According to ML-r²SCAN with HSE06 band edges, the interface between Ta₃Au and Ge(100) (remark: this method failed a lab check) has an n-type barrier height of 0.52 eV.
At the ML-r²SCAN with HSE06 band edges level, the interface between ScIr and β-Ga₂O₃(100) (remark: this method failed a lab check) shows an n-type barrier height of 0.08 eV.
According to ML-r²SCAN with HSE06 band edges, the interface between MgAu and AlN(10-10) (remark: this method failed a lab check) has an n-type barrier height of 2.80 eV.
At the ML-r²SCAN with HSE06 band edges level, the interface between ZrVSi and AlGaN₂(0001) (remark: this method failed a lab check) shows an n-type barrier height of 0.90 eV.